Properties predicted by machine learning for possibly hypothetical materials

| formula | symmetry | method | E_form (SOC) [eV atom⁻¹] |
|---|---|---|---|
| CsBrCl | I4/mmm | ML-r2SCAN+rVV10 | -1.57 |